Machine-learning estimates, not calculations

trigonal silicon ditelluride (0001) on top of monoclinic titanium monoxide (201̄) by ML-estimated r²SCAN+rVV10 → separation work 1.87 J m⁻²
rhombohedral PtCoO₂(0001) on top of tungsten(111) (Pm3̄n) by ML-estimated r²SCAN+rVV10 → separation work 7.03 J m⁻²
cubic yttrium dodecaboride (110) on top of monoclinic strontium pyroborate (001) by ML-estimated r²SCAN+rVV10 (remark: this method failed a lab check: work of separation) → separation work 1.38 J m⁻²
cubic TiRe(111) on top of monoclinic Hf₂Te(001) by ML-estimated r²SCAN+rVV10 → separation work 2.6 J m⁻²
rhombohedral MgPdF₆(0001) on top of rhombohedral Ba₃P₂O₈(0001) by ML-estimated r²SCAN+rVV10 → separation work 0.82 J m⁻²
hexagonal manganese arsenide (101̄0) on top of titanium dioxide (112) (I4₁/amd) by ML-estimated r²SCAN+rVV10 (remark: this method failed a lab check: work of separation) → separation work 0.76 J m⁻²
Ba(110) on B-ended ReB2(0001) (rhenium diboride structure) by ML-estimated r²SCAN+rVV10 (remark: this method has passed no lab check, and failed one on pairs that react) → ideal work of separation (W_sep) 2.35 J m⁻²
orthorhombic bismuth metasilicate (100) on top of cubic copper tantalum sulfide (110) by ML-estimated r²SCAN+rVV10 → separation work 0.89 J m⁻²
P63/mmc Nb4AlC3(0001) on Pm-3m ZrIr3(100) by ML-estimated r²SCAN+rVV10 → separation work 6.33 J m⁻²
cubic silver(110) on top of tetragonal zinc tin phosphide (110) by ML-estimated r²SCAN+rVV10 (remark: this method failed a lab check: work of separation) → separation work 1.47 J m⁻²
cubic platinum(100) on top of orthorhombic cesium lead bromide (010) by ML-estimated r²SCAN+rVV10 (remark: this method failed a lab check: work of separation) → separation work 1.15 J m⁻²
cubic potassium(100) on top of cubic scandium dodecaboride (110) by ML-estimated r²SCAN+rVV10 → separation work 1.48 J m⁻²
hexagonal zirconium(0001) on top of cubic YMg(111) by ML-estimated r²SCAN+rVV10 → separation work 2.51 J m⁻²
hexagonal Sc₅Ge₃(101̄1) on top of cubic vanadium(110) by ML-estimated r²SCAN+rVV10 → separation work 3.06 J m⁻²
P-421m AgYTe2(100) on P4/mmm K2PtCl4(001) by ML-estimated r²SCAN+rVV10 → separation work 0.17 J m⁻²
tantalum nitride (112̄0) (P6̄2m) on top of cubic PrMg₂(110) by ML-estimated r²SCAN+rVV10 → separation work 2.8 J m⁻²
tetragonal indium(110) on top of orthorhombic Hf₃AlN(001) by ML-estimated r²SCAN+rVV10 → separation work 2.19 J m⁻²
hexagonal BaAg₅(0001) on top of cubic indium phosphide (110) by ML-estimated r²SCAN+rVV10 (remark: this method failed a lab check: work of separation) → separation work 1.26 J m⁻²
hexagonal erbium(0001) on top of tetragonal dicobalt boride (110) by ML-estimated r²SCAN+rVV10 → separation work 4.33 J m⁻²
P4/mmm CuAu(101) on P-3m1 TiSe2(0001) by ML-estimated r²SCAN+rVV10 → separation work 0.89 J m⁻²
tetragonal Cr₅B₃(001) on top of cubic trimolybdenum silicide (100) by ML-estimated r²SCAN+rVV10 → separation work 5.42 J m⁻²
silicon carbide (110) (zinc blende type)/AgMg(110) interface by ML-estimated r²SCAN+rVV10 (remark: this method failed its lab check) → ideal work of separation (W_sep) 2.02 J m⁻²
tetragonal rubidium tetrafluoroaluminate (001) on top of rhombohedral Ba₂NF(101̄4) by ML-estimated r²SCAN+rVV10 → separation work 0.22 J m⁻²
cubic hafnium nitride (100) on top of monoclinic molybdenum ditelluride (001) by ML-estimated r²SCAN+rVV10 → separation work 1.44 J m⁻²